Machine-learning estimates, not calculations

Compound & Space group & Case & Functional & Energy barrier for diffusion (excluding formation) [eV] \\
\hline
YF3 & Pnma & interstitial Cr in the 0 charge state, orthorhombic & ML-r2SCAN & 0.79 \\